Compound & Space group & Case & Method & Remark & E_vac − E_VBM [eV] \\
\hline
germanium carbide & P42/mnm, tetragonal & (100) facet & ML-r2SCAN & - & 5.37 \\
HgZnSi2N4 & I-4, tetragonal & (100) facet & ML-r2SCAN & - & 5.51 \\
KPdOF & Pna21 & (110) surface & ML-r2SCAN & - & 3.49 \\
Pu2Sc2O7 & Fd-3m, cubic & (111) facet & ML-r2SCAN & - & 4.99 \\
TiMg2O4 & P2221, orthorhombic & (110) facet & ML-r2SCAN & - & 6.25 \\
PbSc2Se4 & R-3m, rhombohedral & (10-14) facet & ML-r²SCAN+rVV10 & - & 5.18 \\
BaLu2CoO5 & Pnma, orthorhombic & (001) facet & ML-r²SCAN+U & - & 3.96 \\
gallium borate & C2, monoclinic & (20-1) facet & ML-r²SCAN+U & - & 7.90 \\
CsB(NH2)F3 & P212121, orthorhombic & (001) facet & ML-r2SCAN & - & 6.72 \\
BeZnAl4O8 & R-3m, rhombohedral & (01-15) facet & ML-r²SCAN+U & - & 6.33 \\
silver(I) fluoride & P63/mmc, hexagonal & (0001) facet & ML-r2SCAN & - & 6.89 \\
Sr2YPaO6 & Fm-3m, cubic & (111) facet & ML-r2SCAN & - & 3.76 \\
Sm3WO6F3 & P63/m, hexagonal & (10-11) facet & ML-r²SCAN+rVV10 & 4f levels left out & 6.74 \\
LiN3O8 & P21/c & (001) surface & ML-r2SCAN & - & 8.16 \\
Fr5InTe4 & I222, orthorhombic & (010) facet & ML-r²SCAN+rVV10 & - & 3.48 \\
NiPdF6 & Fm-3m, cubic & (100) facet & ML-r²SCAN+U & - & 9.11 \\